Machine-learning estimates, not calculations

[surrogate HSE06] diamond cubic Si (Fd-3m), Mg_Si-Si_i pair: reaction energy gain for Mg_Si(-1) + Si_i(+2) → Mg_Si–Si_i(+1) = 3.33 eV
[estimated HSE06] α-Al2O3 (R-3c), Ag substituting for Al next to the La-on-Al substitution: reaction energy gain for Ag_Al(0) + La_Al(+1) → Ag_Al–La_Al(+1) = 0.94 eV